Rough figures, taken from calculations and perturbed at random

| Crystal | Space group | Case | Theory | Remark | Result |
|---|---|---|---|---|---|
| HfO2 | P21/c | F migration by the interstitial mechanism, monoclinic, charge +1 | approximate r2SCAN | The r2SCAN search in 96 sites also met a path whose top is at only about 1.8 eV; At the highest saddle the closed shell isn't the lowest electronic state; If the spin changes on the way, to 2 unpaired electrons, the barrier in r2SCAN could be as low as 1.86 eV; If the spin changes on the way, to 2 unpaired electrons, the barrier in HSE06 could be as low as 2.31 eV | diffusion barrier (within the (1 0 0) plane) 2.28 eV |
| wurtzite AlN | - | substitutional calcium on the aluminum sublattice next to silicon replacing an aluminum atom | approximate HSE06 | - | charge-neutral pair binding energy 5.46 eV |
| α-Al2O3 | - | Ti on Al's site | approximate HSE06 | - | ε(0/-1) − E_V 5.79 eV |
| HfZrO4 | - | interstitial Pd atoms carrying total charge 0, ordered ferroelectric | approximate r2SCAN | - | energy barrier for diffusion (excluding formation) (along [1 0 0]) 1.09 eV |
| α-quartz SiO2 | - | 1NN complex of a single C atom replacing Si with a vacancy on the O sublattice | approximate HSE06 | some electrons of C_Si–v_O(-3) may be the host's own; C_Si–v_O(-3) may not be converged | charge transition level (-2/-3) below the conduction band minimum 0.54 eV |
| 3C-SiC | - | Al atom occupying a Si site next to an Al atom occupying a Si site | approximate HSE06 | Al_Si(0) may not be converged | neutral-state association energy -0.21 eV |
| cubic diamond (C) | - | Mg substituting for C directly beside a single C vacancy | approximate HSE06 | - | E(0/-1) − E_VBM 2.21 eV |
| monoclinic ZrO2 | - | nearest-neighbour pair of substitutional F on the O site and an interstitial F atom | approximate HSE06 | F_O–F_i can rearrange into a lower defect | +1/0 level relative to the VBM 1.56 eV |